Estimated by a model fitted to DFT

GaSb, -3 state of Y_Ga with a neighbouring V_Ga, zinc-blende by estimated HSE06 -> long-range migration barrier 2.09 eV
α-quartz SiO2, F(i) carrying total charge +1 by surrogate HSE06 -> migration enthalpy 1.91 eV